Predictions of a model fitted to DFT for possibly hypothetical materials (not calculations)

Compound	Symmetry	Functional	Result
In1 Ti3	#59	ML-r2SCAN, from the Fermi surface	directionally averaged Drude plasma energy 1.96 eV
Au2 Ba3 Ni2 Si4	#115	ML-r²SCAN	plasma frequency ωp 3.75 eV
Ga2 Pt2 Sc1 Sr1	#164	ML-r²SCAN	plasma frequency ωp 4.80 eV
C4 Co1 Sr2	#72	ML-r²SCAN	plasma frequency ωp 1.38 eV
As5 Ga1 Se4	#87	ML-r²SCAN	plasma frequency ωp 3.71 eV
Al2 Ni3 Rh1 Sb6 Ti6	#150	ML-r²SCAN	plasma frequency ωp 1.53 eV
Ti10Fe2Co3Rh9	Fmm2	ML-r²SCAN	plasma frequency ωp 2.75 eV
Al1 Mg1 Pt2 Sr2	#72	ML-r²SCAN	plasma frequency ωp 3.74 eV
Co1 Mg2 Pt9	#123	ML-r²SCAN	plasma frequency ωp 4.73 eV
Al1 Ca2 Ge3 Pd4	#115	ML-r²SCAN	plasma frequency ωp 5.06 eV
Nd3 Ni16 Y1 Zr4	#107	ML-r²SCAN	plasma frequency ωp 2.38 eV
GdAlTb4	P6/mmm	ML-r²SCAN	plasma energy ħω_p (r2SCAN) 2.47 eV
InGa5N4	P-4m2	ML-r²SCAN	plasma frequency ωp 4.02 eV
Pt1 Sc1 Zn2	#225	ML-r²SCAN	plasma frequency ωp 5.44 eV
Bi3 Mg2 Zn2	#63	ML-r2SCAN+rVV10	plasma frequency ωp 3.63 eV
Cl2 La1 O1 Pr3	#107	ML-r2SCAN+rVV10	plasma frequency ωp 2.82 eV